Estimated by a model fitted to DFT

[estimated r2SCAN] ZnSe in F-43m, Lu migration by the interstitial mechanism, zinc-blende, charge +3: hopping barrier for long-range diffusion = 1.31 eV
[surrogate HSE06] hexagonal La2O3, Si at a La site beside Se on the O site: defect-pair binding energy for Se_O(0) + Si_La(-1) → Se_O–Si_La(-1) = 1.11 eV
[surrogate HSE06] alpha-Al2O3 in R-3c, Ti substituting for Al immediately neighbouring Si occupying one O site: binding energy (positive if they attract) (between neutral defects) = 1.61 eV
[ML-estimated HSE06] 4H-SiC, Fe_C-Y_Si complex (remark: shallow levels aren't counted): ε(+2/+1) above the valence band maximum = 0.33 eV